Output of a DFT surrogate for possibly hypothetical materials:

We ran ML-DFT (r2SCAN) on the (111) surface of SnAl3 (P-4m2) and found that its surface energy is 0.7 J/m². We ran ML-hybrid DFT (HSE06) on C11H7ClO3(111) surface (P-1) (from the bulk band edges) and found that its ionization potential is 6.3 eV.